Approximate values: calculated results with some random noise added.

With approximate r2SCAN (VASP, relaxed), the ΔΦ_Bn for the selenium dopant replacing silicon at film site 11, next to 7 Ti and 2 Si atoms, in sample 28 of an amorphous Ti0.50Si0.50 contact to silicon is 0.0 eV.
According to approximate HSE06 (Ansatz, unrelaxed, k points: 2), the ΔΦ_Bn for the phosphorus dopant replacing silicon at film site 1, next to 1 Co and 4 Si atoms, in sample 2 of an amorphous Co0.50Si0.50 contact to silicon equals about -0.48 eV.
The approximate r2SCAN (VASP, relaxed) result for the ΔΦ_Bn of sample 3 of silicon contacted by amorphous Ti0.33Si0.67 with the Si atom at site 2 of plane 1 (adjacent to 1 Ti and 4 Si) replaced by S is about -0.50 eV.
[approximate HSE06 + SOC] The ΔΦ_Bn for the S-doped a-Ti0.50(Si,Ge)0.50/Si0.5Ge0.5 contact (sample 15, dopant on Ge site 4 in plane 1, next to 1 Ti, 1 Ge and 2 Si) is -0.63 eV.
System: wide model 7 of the a-Ti0.50Si0.50/Si interface with S_Si in plane 3 (site 1, 4 Si in the first shell); functional: approximate r2SCAN (VASP, unrelaxed); ΔΦ_Bn: -0.40 eV.
Entry for sample 2 of silicon contacted by amorphous Ti0.62Si0.38 with the Si atom at site 3 of plane 1 (adjacent to 4 Ti and 3 Si) replaced by As: approximate HSE06 + SOC ΔΦ_Bn = -0.16 eV.
Approximate r2SCAN (VASP, relaxed) puts the ΔΦ_Bn for substitutional Sb on Si site 1 of plane 4, with 4 Si nearest neighbors, in sample 2 of an amorphous Zr0.50Si0.50 contact to Si at about -0.37 eV.
This section concerns the C-for-Si substitution in layer 4 of a-Ti0.62(Si,Ge)0.38/Si0.5Ge0.5 interface sample 3 (site 1, NN: 2 Ge + 2 Si), whose ΔΦ_Bn in approximate HSE06 + SOC is about -0.02 eV.
Property: ΔΦ_Bn; system: Ga for Si in plane 3 (site 1, with 2 Ge and 2 Si as neighbours) at a contact of amorphous Ti0.50(Si,Ge)0.50 on Si0.5Ge0.5, sample 10; approximate r2SCAN (VASP, relaxed) value: 0.29 eV.
In the case of substitutional Ga on Si site 1 of plane 3, with 4 Si nearest neighbors, in sample 9 of an amorphous Ti0.50Si0.50 contact to Si, the ΔΦ_Bn from approximate r2SCAN (VASP, relaxed) is about 0.28 eV.
